ML-DD-RSH-CAM gives P vacancy in AsP (R3) (remark: further charges may be stable) an E(1+/0) - E<sub>VBM</sub> of 0.20 eV.
ML-HSE06 + spin-orbit coupling gives the In<sub>0.3125</sub>Al<sub>0.6875</sub>As<sub>0.9375</sub>P<sub>0.0625</sub>/Al<sub>0.3125</sub>Ga<sub>0.6875</sub>As<sub>0.9375</sub>Sb<sub>0.0625</sub> interface on InP(110) (remark: this method failed a lab check) a hole barrier from the first layer into the second layer of -0.35 eV.
ML-r2SCAN meta-GGA predicts that Ce<sub>2</sub>NiGa<sub>10</sub> (I4/mmm, no. 139) has a plasma energy ħω_p of 2.88 eV.
an ML model of the study of adsorption in HSE06+D4 (starting from r2SCAN's structures) gives the (01-11) TlCd<sub>3</sub>Ga<sub>8</sub> surface (P3m1, no. 156) a ΔE_O* (HSE06+D4) of 0.09 eV.